ML-r2SCAN predicts that crystalline Ga3AlN4/a-ZrO2, interfacial oxygen 7 nm⁻² (remark: a learned potential made the glass) has an unrelaxed work of separation of 3.61 J/m^2.
ML-r2SCAN predicts that AgAu on amorphous ZrO2 (remark: a learned potential made the glass) has an unrelaxed work of separation of 0.57 J/m^2.
ML-r2SCAN predicts that Nb3Pt on amorphous ZrO2 (remark: a learned potential made the glass) has an unrelaxed work of separation of 3.27 J/m^2.
ML-r2SCAN predicts that Pb3Ta/a-ZrO2 (remark: a learned potential made the glass) has an unrelaxed work of separation of 0.37 J/m^2.